Estimates for ideal, clean interfaces

aluminum arsenide (110) deposited on barium calcium tungstate (001) by estimated r2SCAN+rVV10 -> work of separation W_sep 1.35 J m⁻²
I41md NbAs(001) on Pnma PdGe(111) by estimated r2SCAN+rVV10 -> work of separation W_sep 3.57 J m⁻²
Hf5Si3(0001) deposited on ruthenium diphosphide (010) by estimated r2SCAN+rVV10 (remark: this method failed a lab check: work of separation) -> work of separation W_sep 3.39 J m⁻²
NbIr3(110) deposited on K2PtS2(011) by estimated r2SCAN+rVV10 (remark: this method failed a lab check: work of separation) -> work of separation W_sep 1.35 J m⁻²
Cu3Al(001) deposited on BaMoO3(100) by estimated r2SCAN+rVV10 -> work of separation W_sep 1.85 J m⁻²
Ti5Si4(001) deposited on nickel(111) by estimated r2SCAN+rVV10 -> work of separation W_sep 3.91 J m⁻²
Fm-3m Rh(100) on Pnnm RuP2(101) by estimated r2SCAN+rVV10 (remark: this method failed a lab check: work of separation) -> work of separation W_sep 4.18 J m⁻²
iridium(111)/yttrium tantalate (−111) by estimated r2SCAN+rVV10 (remark: this method failed a lab check: a work of adhesion's change between two substrates) -> work of separation W_sep 1.28 J m⁻²
Th2N2Te(101) deposited on lead telluride (111) by estimated r2SCAN+rVV10 -> work of separation W_sep 0.8 J m⁻²
calcium(001)/B-terminated dimolybdenum boride (001) by estimated r2SCAN+rVV10 (remark: this method has passed no lab check, and failed one on pairs that react) -> work of separation W_sep 2.48 J m⁻²
hafnium digermanide (010) deposited on Cr5B3(101) by estimated r2SCAN+rVV10 -> work of separation W_sep 4.1 J m⁻²
dimolybdenum nitride (001) deposited on calcium hydride bromide (001) by estimated r2SCAN+rVV10 (remark: this method failed a lab check: work of separation) -> work of separation W_sep 0.42 J m⁻²
strontium titanate (110) deposited on orthorhombic barium titanate (100) by estimated r2SCAN+rVV10 -> work of separation W_sep 1.35 J m⁻²
silver(111) deposited on calcium chromate (110) by estimated r2SCAN+rVV10 (remark: this method failed a lab check: work of separation) -> work of separation W_sep 0.6 J m⁻²
Pm-3m SrTiO3(110) on Fm-3m LaN(100) by estimated r2SCAN+rVV10 -> work of separation W_sep 0.9 J m⁻²
copper dialuminide (110) deposited on YGa2(0001) by estimated r2SCAN+rVV10 -> work of separation W_sep 2.48 J m⁻²
PtIn2(111) deposited on sodium oxide (111) by estimated r2SCAN+rVV10 (remark: this method failed a lab check: work of separation) -> work of separation W_sep 0.65 J m⁻²
CoPt(100) deposited on LaNi2(100) by estimated r2SCAN+rVV10 -> work of separation W_sep 3.74 J m⁻²
MgCu2(100) deposited on Sb2TeSe2(0001) by estimated r2SCAN+rVV10 (remark: this method failed a lab check: work of separation) -> work of separation W_sep 1.45 J m⁻²
Pm-3m SmRh(111) on Pm-3m BaSnO3(100) by estimated r2SCAN+rVV10 (remark: this method failed a lab check: work of separation) -> work of separation W_sep 3.19 J m⁻²
Pt2Ge3(001) deposited on Ag2BaSnS4(010) by estimated r2SCAN+rVV10 (remark: this method failed a lab check: work of separation) -> work of separation W_sep 0.96 J m⁻²
Co2MnGa(100) deposited on Co2FeGa(100) by estimated r2SCAN+rVV10 -> work of separation W_sep 5.69 J m⁻²
scandium diboride (11-20) deposited on Ca4Bi2O(001) by estimated r2SCAN+rVV10 (remark: this method failed a lab check: work of separation) -> work of separation W_sep 1.21 J m⁻²
sodium nitrate (0001) deposited on strontium chloride (111) by estimated r2SCAN+rVV10 -> work of separation W_sep 0.4 J m⁻²
Cmcm Zr3AlN(001) on I4/m CsAgO(110) by estimated r2SCAN+rVV10 (remark: this method failed a lab check: work of separation) -> work of separation W_sep 2.57 J m⁻²
yttrium hexaboride (111) deposited on barium orthovanadate (0001) by estimated r2SCAN+rVV10 (remark: this method failed a lab check: work of separation) -> work of separation W_sep 0.9 J m⁻²
Nb3Pt(110) deposited on Fe3Al2Si4(010) by estimated r2SCAN+rVV10 -> work of separation W_sep 4.22 J m⁻²
R-3m NaYS2(10-14) on Cmcm Sr2Ta2O7(010) by estimated r2SCAN+rVV10 -> work of separation W_sep 0.87 J m⁻²
titanium trialuminide (101) deposited on KSmS2(0001) by estimated r2SCAN+rVV10 (remark: this method failed a lab check: work of separation) -> work of separation W_sep 0.35 J m⁻²
niobium arsenide (001) deposited on barium ditelluride (112) by estimated r2SCAN+rVV10 (remark: this method failed a lab check: work of separation) -> work of separation W_sep 2.61 J m⁻²
diyttrium carbide (0001) deposited on scandium diboride (0001) by estimated r2SCAN+rVV10 -> work of separation W_sep 4.59 J m⁻²
Fm-3m Ir(111) on Pm-3n Mo3Ga(111) by estimated r2SCAN+rVV10 -> work of separation W_sep 5.1 J m⁻²